Surrogate-model predictions

When LaSeF(10-12) (P63/mmc) covered by Ru(10-10) (P63/mmc) is calculated with ML-r2SCAN+rVV10 (remark: this method failed a lab check: work of separation), the work of interfacial separation is 2 J/m2.

When SrPd2(110) (Fd-3m) covered by TaRu(111) (P4/mmm) is calculated with ML-r2SCAN+rVV10, the work of interfacial separation is 3.6 J/m2.